Read every value below as a machine-learned estimate of what the stated method would give, not as a calculation or measurement. Some random noise has been added.

Next is TiN(001) on SiO₂(0001) (quartz structure) with a sheet density of 6.8e14 Cl atoms per cm² trapped beneath the film (remark: this method failed a lab check: a work of adhesion's change between two substrates), where ML-r²SCAN+rVV10 puts the interfacial work of separation (both surfaces relaxed, impurity retained by the one that binds it more strongly) at 0.3 J m⁻².
Property: work of separation (relaxed separated slabs minus the joined interface, per unit area, with the impurity on its preferred side); system: Re(0001)/TiO₂(101) (rutile structure) with N at 13.0 atoms per nm² between film and substrate (remark: this method failed a lab check: a work of adhesion's change between two substrates); ML-r²SCAN+rVV10 value: 0.4 J m⁻².
Within the ML-r²SCAN+rVV10 approximation, the interfacial work of separation (both surfaces relaxed, impurity retained by the one that binds it more strongly) for Cr(110) in contact with TiB(101) (FeB structure) across an interface containing 1.3e15 atoms/cm² of Cl (remark: this method has passed no lab check, and failed one on pairs that react) takes the value 1.9 J m⁻².
With ML-r²SCAN+rVV10, the separation energy per unit area (after relaxation, impurity kept on the side that minimizes the energy) for the RuAl(110)/MgAl₂O₄(001) (spinel structure) stack with 1.2e15 atoms/cm² of C between the layers (remark: this method failed a lab check: a work of adhesion's change between two substrates) is 0.2 J m⁻².
As for the Sn(100)/PdCoO₂(011̄2) (delafossite structure) stack with an amount of C equivalent to 3/4 ML between the layers (remark: this method has passed no lab check, and failed one on pairs that react), the relaxed work of separation (cost per unit area of detaching the film, with the impurity on the more favourable face) with ML-r²SCAN+rVV10 comes out at about 0.8 J m⁻².
The value we adopt for the ML-r²SCAN+rVV10 relaxed film-substrate work of separation of an interface holding 12.9 atoms of N per square nanometre between Hf(0001) and ZrO₂(210) (polar orthorhombic hafnia structure) (remark: this method failed a lab check: a work of adhesion's change between two substrates) is 2.0 J m⁻².
For Cu(111)/YTaO₄(010) (M′-fergusonite structure) with B impurities at 1.0e15 cm⁻² between film and substrate (remark: this method failed a lab check: a work of adhesion's change between two substrates), ML-r²SCAN+rVV10 gives the relaxed work of adhesion as about 0.93 J m⁻².
Note that the ML-r²SCAN+rVV10 interfacial work of separation (both surfaces relaxed, impurity retained by the one that binds it more strongly) for YSi(010) (CrB structure) coated with Mg(0001), with 1.2e15 Cl atoms per square centimetre at the boundary (remark: this method has passed no lab check, and failed one on pairs that react) is about 0.9 J m⁻².
Within the ML-r²SCAN+rVV10 approximation, the impurity-modified work of separation for the interface between Au(111) and Ti-terminated PbTiO₃(100) (tetragonal perovskite structure) containing S at a dose of 9.2e14 cm^-2 (remark: this method failed a lab check: a work of adhesion's change between two substrates) takes the value about 0.6 J m⁻².
Applied to a film of Ag(001) on Al-terminated Ti₂AlN(0001) (211 MAX structure) with B at an areal density of 5.5 nm^-2 at the interface (remark: not checked against measurements), ML-r²SCAN gives the work of separation (relaxed, with the impurity staying on whichever surface gives the lower energy) as 1.19 J m⁻².
Checked the ML-r²SCAN+rVV10 interfacial work of separation (both surfaces relaxed, impurity retained by the one that binds it more strongly) for W(110) in contact with Pd₂Si(112̄1) (Fe2P structure) across an interface containing a sheet density of 4.7e14 H atoms per cm² (remark: this method has passed no lab check, and failed one on pairs that react) and got 3.03 J m⁻².
ML-r²SCAN+rVV10 work of separation (relaxed, with the impurity staying on whichever surface gives the lower energy) for a layer of Pd(001) on a substrate of MoO₂(100) (tugarinovite structure) with 8.5 C atoms per square nanometre sandwiched between them (remark: this method has passed no lab check, and failed one on pairs that react): 0.8 J m⁻².
ML-r²SCAN | Ta-terminated Ta₂B(001) (CuAl2 structure) coated with Ag(001), with 7.5 atoms of O per square nanometre at the boundary (remark: not checked against measurements) | interfacial work of separation | about 0.67 J m⁻²
For a system consisting of Ta(110) on NaCl(001) (rock salt structure) with H at a coverage of 0.85 ML where the two meet (remark: this method failed a lab check: a work of adhesion's change between two substrates), the ML-r²SCAN+rVV10 separation energy per unit area (after relaxation, impurity kept on the side that minimizes the energy) is about 0.4 J m⁻².
For the Al(111)/VB(101) (CrB structure) boundary decorated with N at 1/3 monolayer coverage (remark: not checked against measurements), the work of separation (relaxed separated slabs minus the joined interface, per unit area, with the impurity on its preferred side) expected from ML-r²SCAN is 2.4 J m⁻².
Here the relaxed work of adhesion for a film of Au(111) on SrMoO₄(001) (scheelite structure) with 1.2e15 C atoms per square centimetre at the interface (remark: this method failed a lab check: a work of adhesion's change between two substrates) is given by ML-r²SCAN+rVV10 as 0.50 J m⁻².
For the Y(0001)-on-HfC(001) (rock salt structure) interface carrying P at 0.89 monolayer coverage (remark: this method has passed no lab check, and failed one on pairs that react), the work of separation after relaxation expected from ML-r²SCAN+rVV10 is 1.9 J m⁻².
For TiN(001) on Al-terminated Ti₂AlC(0001) (211 MAX structure) with 1.1e15 atoms/cm² of S where the two meet (remark: this method has passed no lab check, and failed one on pairs that react), we find the ML-r²SCAN+rVV10 relaxed interfacial work of separation to be 1.23 J m⁻².
